Approximate values from a learned model for possibly hypothetical materials (not simulated directly):

[ML-DFT (r2SCAN)] Al2WCo9 (space group P4/mmm): unscreened plasma energy of free electrons = 3.44 eV
[ML-DFT (r2SCAN)] NTi3 (space group P63/mmc): unscreened plasma energy of free electrons = 3.19 eV
[ML-DFT (r2SCAN)] Co2NbGa (space group Fm-3m): unscreened plasma energy of free electrons = 3.11 eV
[ML-DFT (r2SCAN)] Ca3B4Zn2 (space group C2/m): unscreened plasma energy of free electrons = 3.68 eV
[ML-DFT (r2SCAN)] GdFe3Al9 (space group C2/m, monoclinic): unscreened plasma energy of free electrons = 3.48 eV
[ML-DFT (r2SCAN)] Ba4KPt (space group P4/mmm, tetragonal): unscreened plasma energy of free electrons = 2.05 eV
[ML-DFT (r2SCAN)] Ru4TcPt (space group C2/m): unscreened plasma energy of free electrons = 6.98 eV
[ML-DFT (r2SCAN)] YZrCu2Ga2 (space group P-6m2, hexagonal): unscreened plasma energy of free electrons = 3.37 eV
[ML-DFT (r2SCAN)] Mn2Pt3Cu (space group P4/mmm): unscreened plasma energy of free electrons = 4.69 eV
[ML-DFT (r2SCAN)] ZnFe6Sn6 (space group P6/mmm, hexagonal): unscreened plasma energy of free electrons = 2.61 eV
[ML-DFT (r2SCAN)] Zr2Ni5Ge (space group Pbam, orthorhombic): unscreened plasma energy of free electrons = 2.15 eV
[ML-DFT (r2SCAN)] HfPt2Al2 (space group Pmmn, orthorhombic): unscreened plasma energy of free electrons = 4.32 eV
[ML-DFT (r2SCAN)] Ti6TaIn5 (space group Cmmm, orthorhombic): unscreened plasma energy of free electrons = 2.05 eV
[ML-DFT (r2SCAN)] Zr2PdBe6 (space group P-3m1, trigonal): unscreened plasma energy of free electrons = 3.67 eV
[ML-DFT (r2SCAN)] Sc2Hf3ZrH6 (space group C2/m, monoclinic): unscreened plasma energy of free electrons = 3.10 eV
[ML-DFT (r2SCAN)] Th2C3Ga2 (space group C2/m): unscreened plasma energy of free electrons = 2.46 eV
[ML-DFT (r2SCAN)] ScGa2Al (space group P4/mmm, tetragonal): unscreened plasma energy of free electrons = 6.53 eV
[ML-DFT (r2SCAN)] ThCa8Mg4 (space group I4/mmm, tetragonal): unscreened plasma energy of free electrons = 2.31 eV
[ML-r2SCAN+rVV10] LaY7U6Sb2 (space group Pmm2, orthorhombic): unscreened plasma energy of free electrons = 1.72 eV
[ML-DFT (r2SCAN)] ordered SrSi0.5Sn1.5 (space group P1, triclinic): unscreened plasma energy of free electrons = 1.54 eV
[ML-DFT (r2SCAN)] Sr2Ag5La (space group Pbam, orthorhombic): unscreened plasma energy of free electrons = 3.26 eV
[ML-DFT (r2SCAN)] ScZr3C4 (space group I4/mmm, tetragonal): unscreened plasma energy of free electrons = 4.75 eV
[ML-DFT (r2SCAN)] Sc2MgAg4Ru3 (space group P-4m2, tetragonal): unscreened plasma energy of free electrons = 3.77 eV
[ML-DFT (r2SCAN)] La2Pd3P (space group Fmmm, orthorhombic): unscreened plasma energy of free electrons = 2.20 eV